Formula & Space group & System & Theory & Remark & Result \\
\hline
K2MnZr3S8 & #160 & - & ML-DFT (r2SCAN) & without LO-TO splitting & highest phonon wavenumber at q = 0 (without LO–TO splitting) 352 cm⁻¹ \\
bcc tantalum metal & - & dilute limit of Mn doping & ML-DFT (r2SCAN) & - & solution energy relative to the elemental solute 0.27 eV \\
amorphous Si0.7In0.3O1.85 & - & - & ML-r2SCAN+rVV10 & a learned potential made the glass & volumetric mass density 3.48 g/cm^3 \\
Na2BeSiSe4 & #82 & - & ML-DFT (r2SCAN) & - & electronic part of the relative permittivity at the r²SCAN level 4.80 \\
Ca2RhSi(101) & #14 & - & an ML model of the study of adsorption in HSE06 (starting from r2SCAN+rVV10's structures) & - & energy of oxygen adsorption with the Heyd–Scuseria–Ernzerhof (HSE06) functional -1.87 eV \\
Rb5KO3 & #10 & - & ML-hybrid DFT (HSE06) & - & estimated E_gap 2.27 eV \\
Te10H8N6O4Tl2 & #14 & - & ML-r2SCAN+rVV10 & - & shear modulus of elasticity 9.3 GPa \\
amorphous Mg0.38Se0.38S0.24 & - & - & ML-r2SCAN+rVV10 & a learned potential made the glass & Young's modulus E 40.4 GPa \\
amorphous Ge10Te75S15 & - & - & ML-r2SCAN+D3 & a learned potential made the glass & per-atom formation energy 0.05 eV/atom \\
C19H11BrN2O3 & P-1 & N migration by the vacancy mechanism, charge: 2, path: the easiest & ML-r2SCAN on a learned potential's paths & - & E_mig 1.14 eV \\
crystalline Ta3Ni on amorphous ZrO2 with 7 O/nm² between them & - & - & ML-DFT (r2SCAN) & a learned potential made the glass & work per unit area to separate the interface without relaxation 3.13 J/m^2 \\
LaBr3(11-20) (P6_3/m)/BaMg2Bi2(10-11) (P-3m1) heterostructure & - & - & ML-r2SCAN+rVV10 with HSE06 band edges & - & E_v(LaBr3) - E_v(BaMg2Bi2) -4.21 eV \\
KSmP2S6(001) & #2 & from the bulk band edges & ML-hybrid DFT (HSE06) & 4f levels left out & ionisation energy 5.92 eV \\
K2SrC2N4 & #57 & - & ML-DFT (r2SCAN) & - & high-frequency relative permittivity 2.85 \\
Li2CaMnCuPdCl10 & R3 & - & ML-r2SCAN+U+rVV10 & - & average electron effective mass 3.9 m₀ \\
monolayer WSi2N4 on Cr(110) & - & - & ML-r2SCAN+rVV10 with HSE06 band edges & this method failed a lab check & Schottky barrier height for electrons 0.43 eV \\